Estimated by a model fitted to DFT

{"compound": "monoclinic Ga2O3", "system": "Ag substitutional on Ga complexed with a Fe substitutional on Ga", "method": "ML-HSE06", "binding energy (energy cost of separating the pair) for (Ag_Ga–Fe_Ga)′ from Ag_Ga′ + Fe_Ga^× [eV]": 0.26}
{"compound": "ordered Hf0.5Zr0.5O2", "space_group": "Pc", "system": "Na substitutional on Zr complexed with a Sc substitutional on Hf, ordered alloy", "method": "surrogate HSE06", "binding energy (energy cost of separating the pair) for (Na_Zr–Sc_Hf)′′ from Na_Zr′ + Sc_Hf′ [eV]": 0.18}
{"compound": "wurtzite ZnO", "space_group": "P63mc", "system": "As on Zn's site next to Si on Zn's site", "method": "ML-estimated HSE06", "binding energy (energy cost of separating the pair) for Fermi level in the middle of the gap [eV]": -1.02}
{"compound": "wurtzite GaN", "space_group": "P63mc", "system": "Li on Ga's site next to Y on Ga's site", "method": "ML-estimated HSE06", "binding energy (energy cost of separating the pair) for (Li_Ga–Y_Ga)′ from Li_Ga′ + Y_Ga^× [eV]": 0.24}
{"compound": "alpha-quartz SiO2", "system": "Fe substitutional on Si complexed with a Ge substitutional on Si", "method": "ML-HSE06", "binding energy (energy cost of separating the pair) for neutral pair from neutral constituents [eV]": 0.06}
{"compound": "α-Al2O3", "space_group": "R-3c", "system": "interstitial Cl next to interstitial O", "method": "estimated HSE06", "binding energy (energy cost of separating the pair) for (Cl_i–O_i)′′′ from Cl_i′ + O_i′′ [eV]": 0.27}
{"compound": "C", "space_group": "Fd-3m", "system": "P on C's site next to Zn on C's site", "method": "surrogate HSE06", "binding energy (energy cost of separating the pair) for (P_C–Zn_C)′ from P_C^• + Zn_C′′ [eV]": 1.58}
{"compound": "Si-I", "system": "Mn interstitial complexed with a Mn interstitial", "method": "estimated HSE06", "binding energy (energy cost of separating the pair) for Fermi level in the middle of the gap [eV]": 0.77}